We used a machine-learned model to estimate what the named method would give for every value below; these are not calculations or measurements. Some random noise has been added.

The E_b (positive = bound) for neutral defects obtained with estimated HSE06 for tungsten in an interstitial position neighboring vanadium in an interstitial position in monoclinic zirconium(IV) oxide is 0.8 eV.
The estimated HSE06 value of the pair binding energy (positive = bound) for neutral pair from neutral constituents for the H interstitial neighboring Bi at the Al position in AlAs is 0.7 eV.
Our estimated HSE06 estimate of the pair binding energy for neutral pair from neutral constituents (energy cost of separating the pair) for antimony at the oxygen position complexed with tellurium at the oxygen position (SbO–TeO) in rutile SnO₂ (P4₂/mnm) is 0.8 eV.
The value we adopt for the estimated HSE06 pairing energy for neutral defects (energy released on pairing) of a defect pair of a F interstitial and a Ti interstitial in 2H-tungsten diselenide (P63/mmc) is 2.8 eV.
Using estimated HSE06, we find that the defect binding energy (pair and separate parts all uncharged, positive means bound) for a pair of adjacent defects in monolayer MoTe₂ comprising an extra lithium atom on the monolayer and a single chromium atom replacing Te is 1.39 eV.
In the case of a Se–S defect pair (Se_O–S_O) in B1 MgO, the E_b (> 0 is attractive) for neutral pair from neutral constituents from estimated HSE06 is about -0.6 eV.
Evaluating the Eb for neutral pair from neutral constituents (positive = bound) for Bi on C's site next to Cr on Si's site in 4H-SiC (P63mc) with estimated HSE06 gives 3.9 eV.
Result for a Bi atom occupying a S lattice site paired with a Be atom occupying a Mo lattice site (Bi_S–Be_Mo) in molybdenite (MoS2) (P6_3/mmc, #194), estimated HSE06 level, E_bind (energy cost of separating the pair) for neutral pair from neutral constituents: about 1.2 eV.
Within estimated HSE06, the E_bind for neutral pair from neutral constituents (positive if bound) for a defect pair of Cr in an interstitial position and Ru in an interstitial position (Cr_{i}–Ru_{i}) in θ-Al2O3 (No. 12) comes to about 2.32 eV.
In the estimated HSE06 description of the oxygen–platinum complex (O_i–Pt_Si) in β-Si3N4, the association energy for neutral defects (energy released on pairing) is about 1.9 eV.
The estimated HSE06 value of the complex binding energy (neutral pair from neutral constituents, energy cost of separating the pair) for the Va_{Ti}–B_{i} pair in tetragonal SrTiO3 is about 8.4 eV.
Note that the estimated HSE06 association energy (isolated defects minus complex) for neutral defects for P on Se's site next to interstitial Co in 2H-WSe2 (P63/mmc) is 2.0 eV.
